Estimates from a network trained on simulations for known or invented materials:

Compound  Symmetry  System  Functional  Valence band maximum below the vacuum level [eV]
TiLa$_2$CaO$_6$  P2$_1$/c  (010) surface, from the bulk band edges  ML-HSE06  6.7